Machine-learning estimates, not calculations

Formula & Method & Remark & Work of separation [J/m²] \\
\hline
R-3m RbTmO2(0001) on Fm-3m Mg2Si(111) & estimated r2SCAN+rVV10 & - & 0.3 \\
orthorhombic CoGe$_2$ (111) on cubic K$_2$O (111) & estimated r2SCAN+rVV10 & this method failed a lab check: work of separation & 0.5 \\
P6/mmm ZrB2(11-20) on Pnma HfSi(210) & estimated r2SCAN+rVV10 & - & 3.4 \\
tetragonal TaP (001) on hexagonal NbAu$_2$ (11$\bar{2}$0) & estimated r2SCAN+rVV10 & - & 4.6 \\
tetragonal MnIr (101) on orthorhombic Ni$_2$Ge (101) & estimated r2SCAN+rVV10 & - & 3.7 \\
bcc K (100) on cubic YPt$_3$ (100) & estimated r2SCAN+rVV10 & - & 1.7 \\
stannite Cu$_2$CdGeTe$_4$ (001) on cubic ZnSe$_2$ (100) & estimated r2SCAN+rVV10 & - & 0.5 \\
cubic Co$_2$MnGa (111) on orthorhombic Y$_3$Ge$_4$ (001) & estimated r2SCAN+rVV10 & - & 3.4 \\
monoclinic ZnSiO$_3$ (100) on rhombohedral LiRhO$_2$ (0001) & estimated r2SCAN+rVV10 & - & 2.2 \\
tetragonal CuAl$_2$ (110) on CsCl-type SmRh (110) & estimated r2SCAN+rVV10 & - & 2.8 \\
trigonal Sb$_2$Te (0001) on rhombohedral Ti$_5$Al$_2$C$_3$ (0001) & estimated r2SCAN+rVV10 & - & 2.5 \\
cubic ThN (111) on hexagonal Mg (0001) & estimated r2SCAN+rVV10 & - & 1.7 \\
Fm-3m YSb(100) on Fm-3m VN(100) & estimated r2SCAN+rVV10 & - & 1 \\
Ni (111) on top of LaB$_6$ (111) (calcium hexaboride structure) & estimated r2SCAN+rVV10 & this method has passed no lab check, and failed one on pairs that react & 2.9 \\
Im-3m Li(110) on P63/mmc Sr(10-11) & estimated r2SCAN+rVV10 & - & 0.8 \\
orthorhombic PdGe (101) on tetragonal Hf$_2$Ge (211) & estimated r2SCAN+rVV10 & - & 3 \\
fcc Ag (100) on cubic Cu$_3$NbSe$_4$ (100) & estimated r2SCAN+rVV10 & this method failed a lab check: work of separation & 1.1 \\
tetragonal Zr$_2$Ni (211) on hexagonal Nb$_2$GaC (0001) & estimated r2SCAN+rVV10 & - & 4.2 \\
orthorhombic Y$_3$Ge$_4$ (001) on tetragonal Mo$_5$Si$_3$ (101) & estimated r2SCAN+rVV10 & - & 2.9 \\
Bi(0001) on TiSi2(111) (C49 structure) & estimated r2SCAN+rVV10 & this method has passed no lab check, and failed one on pairs that react & 0.7 \\
Pm-3m ThRh3(100) on I4/m Ga2Te5(121) & estimated r2SCAN+rVV10 & this method failed a lab check: work of separation & 3.1 \\
hexagonal Ni$_3$N (11$\bar{2}$1) on cubic CoGa (110) & estimated r2SCAN+rVV10 & - & 3.4 \\
Fm-3m Au(111) on Fm-3m Rb2SnCl6(100) & estimated r2SCAN+rVV10 & this method failed a lab check: work of separation & 0.3 \\
Fm-3m Co2MnSi(110) on P63/mmc BN(0001) & estimated r2SCAN+rVV10 & this method failed a lab check: work of separation & 0.4 \\